We used a machine-learned model to estimate what the named method would give for every value below; these are not calculations or measurements. Some random noise has been added.

Within ML-predicted HSE06, the pair stabilization energy (energy saved by combining two neutral defects into a neutral complex) for ZnTe with an extra Zr atom between lattice sites sitting right next to the In_Zn substitutional defect comes to 0.7 eV.
In this work, the neutral-pair binding energy (positive when the pair is more stable than its separate neutral parts) for Mo occupying one C site and the Pd interstitial side by side in C at the ML-predicted HSE06 level is about 4.99 eV.
For the Sn(100)/rock salt-type TiN(001) stack with Cl at a dose of 9.0e14 cm^-2 between the layers (remark: not checked against measurements), ML-predicted r2SCAN gives the relaxed separation work as 0.5 J/m2.
Modelling the Nb adatom and Te at a site normally held by Se on neighbouring sites in monolayer MoSe2 with ML-predicted HSE06, one finds that the neutral-pair binding energy is 0.3 eV.
